A fitted model's guesses for real and hypothetical materials (not simulated directly)

Within ML-DFT-r2SCAN, the (011) facet of AuGa intermetallic [Pnma] is found to have a work function of 4.38 eV.
Within ML-HSE06 + spin-orbit coupling, a GaN/In0.25Al0.5625Ga0.1875N heterostructure on a (10−10) AlN substrate (remark: this method failed a lab check) is found to have a hole barrier from the first layer into the second of 0.08 eV.
Within ML-DFT-r2SCAN, CaScPd17 [R3m] is found to have a formation energy of -0.27 eV per atom.
Ni(001)/orthorhombic perovskite-type CaZrO3(001) was studied in ML-r2SCAN+rVV10 with HSE06 band edges, where its electron barrier equals 1.85 eV.
Within ML-DFT-HSE06, Sr4Al6S12(S2) [R3m] is found to have a formation energy of -1.52 eV per atom.
Within ML-HSE06+D3, Te2O [R3m] (remark: without LO-TO splitting) is found to have a highest zone-center phonon frequency of 432 cm⁻¹.
the vanadium sulfide VS [Cmcm] was studied in ML-r2SCAN+rVV10, where its formation energy equals -1.31 eV per atom.
MoN on InGaP2(001) was studied in ML-DFT-r2SCAN, where its interface energy equals -2.26 J/m².
single-layer Bi2Te3 in contact with Pd(111) was studied in ML-r2SCAN+rVV10, where its unrelaxed work of separation equals 1.86 J/m².
Within ML-r2SCAN and PBEsol+U, the ruthenium iridium tantalum selenide RuIrTaSe6 [Pmn21] is found to have a static dielectric constant of 20.7.
Within ML-DFT-r2SCAN, RbBa2Nb3O10 [R-3m] is found to have an electronic permittivity by r2SCAN of 4.68.
Within ML-r2SCAN with HSE06 band edges, Mg2Au on Si(100), with segregated Mo (remark: this method failed a lab check) is found to have an electron barrier of 0.47 eV.